Estimated by a model fitted to DFT

At the surrogate HSE06 level, a K_i interstitial beside a Si vacancy in diamond cubic Si (space group Fd-3m) (remark: shallow levels aren't counted) shows a -1/-2 level, VBM-referenced of 1.07 eV. According to ML-estimated HSE06, the Fe_Ga-Cl_i pair in zinc-blende GaAs (space group F-43m) (remark: shallow levels aren't counted) has a (-1/-2) level measured from the valence band maximum of 1.12 eV. According to ML-predicted HSE06, the Fe-on-Sn substitution adjacent to Lu substituting for Sn in rutile SnO2 (space group P42/mnm) (remark: shallow levels aren't counted) has a location of ε(+1/0) above the valence band edge of 0.73 eV. According to ML-HSE06, the P_N-Cr_i pair in wurtzite AlN (space group P63mc) (remark: shallow levels aren't counted) has a position of the +1/0 level above the VBM of 3.85 eV. According to ML-HSE06, a nearest-neighbor pair of a chromium interstitial and arsenic substituting for nitrogen in beta-Si3N4 (remark: shallow levels aren't counted) has a position of the -1/-2 level above the VBM of 5.41 eV. According to ML-HSE06, C on Zr's site next to P on O's site in m-ZrO2 (remark: shallow levels aren't counted) has a ε(-1/-3) referenced to the valence band edge of 4.56 eV. At the ML-HSE06 level, a complex of yttrium replacing hafnium and a vanadium interstitial defect in ferroelectric orthorhombic HfO2 (remark: shallow levels aren't counted) shows a (+1/+2) double donor level above the valence band of 2.74 eV. According to ML-predicted HSE06, an extra C atom between lattice sites immediately neighbouring N occupying one O site in alpha-quartz SiO2 (space group P3221) (remark: shallow levels aren't counted) has a (-1/-3) level measured from the valence band maximum of 6.99 eV. According to estimated HSE06, a Cl interstitial beside Be at a Si site in 4H-SiC (space group P63mc) (remark: shallow levels aren't counted) has a (0/-1) level measured from the valence band maximum of 0.81 eV. According to ML-estimated HSE06, the Mg_Al-P_O complex in theta-Al2O3 (space group C2/m) (remark: shallow levels aren't counted) has a transition level above valence band (0/-1) of 3.12 eV. According to ML-predicted HSE06, Al on Ga's site next to Li on In's site in InGaZnO4 (space group P2/m) (an ordered alloy) (remark: shallow levels aren't counted) has a 0/-1 ionization level above the VBM of 0.72 eV. According to ML-estimated HSE06, the F interstitial and Re occupying one Hf site on neighbouring sites in Hf0.5Zr0.5O2 in hafnia's polar orthorhombic form, with Hf and Zr in alternate (001) planes (remark: shallow levels aren't counted) has a transition level above valence band (-3/-4) of 5.13 eV. At the estimated HSE06 level, the 1NN complex of an extra Ga atom between lattice sites with the Co_i defect in beta-Ga2O3 (remark: shallow levels aren't counted) shows a transition level above valence band (+4/+2) of 3.12 eV. At the surrogate HSE06 level, a nickel atom at an interstitial site beside an extra, interstitial sodium atom in MgO (space group Fm-3m) (remark: shallow levels aren't counted) shows a ε(+2/+1) above the valence band maximum of 3.64 eV. According to ML-predicted HSE06, an In_Ga substitution next to a P_Ga substitution in hexagonal GaN (remark: shallow levels aren't counted) has a E(+2/0) − E_VBM of 2.94 eV. According to estimated hybrid DFT (HSE06), O on P's site next to interstitial vanadium (V, which isn't a vacancy) in zinc-blende GaP (space group F-43m) (remark: shallow levels aren't counted) has a trap level Et − Ev (0/1−) of 2.06 eV. At the ML-predicted HSE06 level, the Lu_Zn-Zn_S pair in zinc-blende ZnS (remark: shallow levels aren't counted) shows a ε(+2/+1) referenced to the valence band edge of 1.44 eV. At the ML-HSE06 level, Mg substituting for Sn and Sr substituting for Sn side by side in litharge-type SnO (remark: shallow levels aren't counted) shows an energy of the 0/-2 transition above the valence band top of 0.5 eV. At the ML-predicted HSE06 level, one Cu atom in an interstitial position next to F at an interstitial site in zinc-blende SiGe (an ordered alloy) (remark: shallow levels aren't counted) shows a thermodynamic +2/0 level above the valence band of 0.04 eV. At the surrogate HSE06 level, the Sr_Ge-Y_Ge pair in rutile GeO2 (space group P42/mnm) (remark: shallow levels aren't counted) shows a ε(-1/-2) above the valence band maximum of 1.73 eV. According to ML-predicted HSE06, Zr occupying one In site directly beside substitutional S on the O site in cubic In2O3 (remark: shallow levels aren't counted) has a location of ε(+5/+3) above the valence band edge of 0.56 eV. According to ML-predicted HSE06, K on Al's site next to N on O's site in rhombohedral LaAlO3 (remark: shallow levels aren't counted) has a +3/+2 charge-state transition energy above the VBM of 1.18 eV. At the ML-HSE06 level, interstitial Cl next to interstitial O in cubic diamond (C) (remark: shallow levels aren't counted) shows a ε(0/-1) above the valence band maximum of 3.02 eV. According to ML-estimated HSE06, a complex of N at a Ge site and a C_i interstitial in diamond-cubic Ge (remark: shallow levels aren't counted) has a +1/0 charge-state transition energy above the VBM of 0.13 eV. According to ML-predicted HSE06, O on S's site next to interstitial C in 2H-MoS2 (space group P63/mmc) (remark: shallow levels aren't counted) has a position of the +1/0 level above the VBM of 0.89 eV. According to estimated HSE06, the Cl-on-O substitution with one Cr atom in an interstitial position as its nearest neighbour in hexagonal La2O3 (remark: shallow levels aren't counted) has a transition level above valence band (+5/+4) of 1.26 eV. According to surrogate HSE06, a nearest-neighbor pair of a N_i interstitial and a Si atom occupying a Ti site in anatase TiO2 (remark: shallow levels aren't counted) has an energy of the 0/-1 transition above the valence band top of 2.63 eV. According to surrogate HSE06, an As_P substitution next to Ga in place of one P atom in zinc-blende InP (remark: shallow levels aren't counted) has a ε(+1/0) − E_V of 0.54 eV. According to ML-estimated HSE06, the Ge_Hf-Sr_Hf pair in hafnon, HfSiO4 (remark: shallow levels aren't counted) has a location of ε(+1/0) above the valence band edge of 0.38 eV.